In4SiTe4 (I-4); ML-hybrid DFT (HSE06); predicted least direct gap 1.49 eV
CaGd$_{2}$NiMoO$_{8}$ (#57); ML-r²SCAN+U; predicted least direct gap 2.06 eV
C$_{9}$H$_{12}$ScNO$_{4}$ (#4); ML-r²SCAN+rVV10; predicted least direct gap 3.91 eV
Co$_{2}$FeBr$_{6}$ (#72); ML-r²SCAN+U+rVV10; predicted least direct gap 2.32 eV
Li$_{5}$BiS$_{4}$ (#71); ML-hybrid DFT (HSE06); predicted least direct gap 2.69 eV
Rb$_{4}$TlPb$_{2}$BiO$_{6}$ (#4); ML-hybrid DFT (HSE06); predicted least direct gap 2.44 eV
Cs$_{2}$BaSrAsP (#156); ML-hybrid DFT (HSE06); predicted least direct gap 1.50 eV
Fr2H2Cl3F (Fmm2); ML-r²SCAN+rVV10; predicted least direct gap 5.39 eV